Machine-learning estimates, not calculations

crystal & space group & case & theory & remark & result \\
\hline
4H-SiC & P63mc & sulfur in place of one silicon atom next to an extra, interstitial oxygen atom & ML-estimated HSE06 & shallow levels aren't counted & (+2/0) level measured from the valence band maximum 1.19 eV \\
m-HfO2 & - & In on Hf's site next to interstitial Mn & estimated HSE06 & shallow levels aren't counted & ε(+1/0) − E_V 3.05 eV \\